* orthorhombic Al4CrPa (space group Pmma): ML-DFT (r2SCAN) free-carrier plasma frequency 2.10 eV
* Zr4Ag3CuPb4 (space group P-43m), neutral Zr vacancy, Zr-rich: ML-DFT (r2SCAN) E_f 0.86 eV
* rhombohedral SnF2 (space group R-3): ML-HSE06+D3 E_form -2.31 eV/atom
* tetragonal WTiMg2N4 (space group I-4m2), neutral missing N atom (v_{N}), nitrogen-rich environment: ML-DFT (r2SCAN) E_f 2.36 eV